Values estimated by a neural network for real and hypothetical materials (not first-principles results)

Calculations on the N_Te defect in monoclinic Cu₂CdSiTeSe₃ (space group Cm) with ML-HSE06 (remark: further charges may be stable) yield a transition level above valence band (0/-1) of 0.0 eV. With ML-HSE06, we obtain for N on O's site in BaSnO3 (space group Pm-3m) (remark: further charges may be stable) a transition level above valence band (0/-1) of 2.3 eV. With ML-r²SCAN with HSE06 band edges, we obtain for the C_N defect in orthorhombic Li(NH₃)I (space group Cmc2₁) (remark: further charges may be stable) a transition level above valence band (0/-1) of 3.3 eV. Calculations on the Sn_As defect in monoclinic HoInGaAsP (space group P2/m) with ML-HSE06 (remark: further charges may be stable; 4f levels left out) yield a transition level above valence band (0/-1) of 0.0 eV. With ML-HSE06, we obtain for the Se_F defect in tetragonal SrCuSF (space group P4/nmm) (remark: further charges may be stable) a transition level above valence band (0/-1) of 0.3 eV. Calculations on a vanadium atom occupying an In lattice site in tetragonal Ba₃In₂O₆ (space group I4/mmm) with ML-r²SCAN with HSE06 band edges (remark: further charges may be stable) yield a transition level above valence band (0/-1) of 2.6 eV. Calculations on Ni on Si's site in Cu2SiSe3 (space group Cc) with ML-HSE06 (remark: further charges may be stable) yield a transition level above valence band (0/-1) of 0.1 eV. Calculations on the V_Dy defect in trigonal Cs₃DySb₂ (space group P3̄m1) with ML-HSE06 (remark: further charges may be stable; 4f levels left out) yield a transition level above valence band (0/-1) of 0.4 eV.